Surrogate-model predictions

crystal; symmetry; system; method; migration barrier [eV]
Rh; Fm-3m; As migration by the vacancy mechanism, fcc, on Rh's site, paired with a vacancy of Rh; surrogate r2SCAN meta-GGA; 1.42
rutile germania; P42/mnm, tetragonal; interstitial iron (Fe(i)) diffusion, +3 charge state; ML-estimated r2SCAN meta-GGA; 0.73
Ge (germanium); -; migration of the Sn(Ge)–V(Ge) pair, neutral; ML-predicted r2SCAN meta-GGA; 1.05
corundum aluminum oxide; R-3c, rhombohedral; migration of the Re(Al)–V(Al) pair, +1 charge state; surrogate r2SCAN meta-GGA; 3.03
diamond-cubic carbon; Fd-3m, cubic; interstitial zirconium (Zr(i)) diffusion, +2 charge state; estimated r2SCAN meta-GGA; 2.82
GaP (gallium(III) phosphide); -; migration of the Sr(Ga)–V(Ga) pair, -4 charge state; surrogate HSE06 hybrid DFT; 2.42
SiC; P63mc; O migration by the interstitial mechanism, 4H, charge +2; surrogate HSE06 hybrid DFT; 3.17
tetragonal zirconium dioxide; P42/nmc, tetragonal; interstitial silicon (Si(i)) diffusion, neutral; ML-estimated HSE06 hybrid DFT; 1.39
HfO2; P21/c; Si migration by the vacancy mechanism, monoclinic, on O's site, paired with a vacancy of O, charge -2; ML-r2SCAN meta-GGA; 3.39
zircon-type hafnium orthosilicate; I41/amd, tetragonal; interstitial nitrogen (N(i)) diffusion, -1 charge state; surrogate HSE06 hybrid DFT; 1.42
GaSb (gallium antimonide); -; interstitial palladium (Pd(i)) diffusion, +2 charge state; estimated r2SCAN meta-GGA; 0.57
bixbyite scandia; Ia-3, cubic; interstitial sulfur (S(i)) diffusion, -2 charge state; ML-predicted r2SCAN meta-GGA; 1.85
ZnSe; F-43m; Pt migration by the interstitial mechanism, zinc-blende, charge +2; estimated r2SCAN meta-GGA; 0.78
Si (silicon); -; migration of the Ga(Si)–V(Si) pair, -2 charge state; estimated HSE06 hybrid DFT; 1.33